Estimates for ideal, clean interfaces

Formula	Theory	Remark	Separation work [J/m²]
Pmmn Cu3Ge (100)/Fm-3m PtSn2 (111)	ML-r2SCAN+rVV10	-	1.5
P42/mnm MgF2 (101)/Pnma YFeO3 (110)	ML-r2SCAN+rVV10	-	1.6
Cmcm HfTe5 (010)/P63/mmc NiAs (10-11)	ML-r2SCAN+rVV10	-	0.7
Pnma ZrPtGe(001) on C2/m CuAl(10-1)	ML-r2SCAN+rVV10	-	3.5
P4/mcc TaTe4 (100)/Pm-3m RbHgF3 (110)	ML-r2SCAN+rVV10	this method failed a lab check: work of separation	0.4
P6/mmm ScB2 (11-20)/P4/nmm BiOI (001)	ML-r2SCAN+rVV10	this method failed a lab check: work of separation	0.5
Cmcm Fe3Al2Si4 (021)/R-3m PtTe (0001)	ML-r2SCAN+rVV10	-	1.3
I-42d CuInSe2(101) on P-3m1 Ac2O3(0001)	ML-r2SCAN+rVV10	-	1
Pnma IrSi (011)/Fm-3m ThP (100)	ML-r2SCAN+rVV10	-	2
Fd-3m YRh2 (111)/Pmc21 AlGaN2 (010) [wurtzite (10-10)]	ML-r2SCAN+rVV10	this method failed a lab check: work of separation	2.5
P63/mmc NiAs (10-11)/I41/amd LuPO4 (100)	ML-r2SCAN+rVV10	this method failed a lab check: work of separation	0.7
P-3m1 Ti2O (0001)/Pbcn W2C (010)	ML-r2SCAN+rVV10	-	5.6
Cmcm ScSi(001) on P-3m1 Ni2In3(0001)	ML-r2SCAN+rVV10	-	2.1
Pm-3m BaMoO3 (110)/Fm-3m TbAs (100)	ML-r2SCAN+rVV10	-	1.2
P42/mnm CrO2 (110)/F-43m GaSb (100)	ML-r2SCAN+rVV10	this method failed a lab check: work of separation	1.1
P63/mmc Ru(10-11) on Pm-3m TbMg(100)	ML-r2SCAN+rVV10	-	4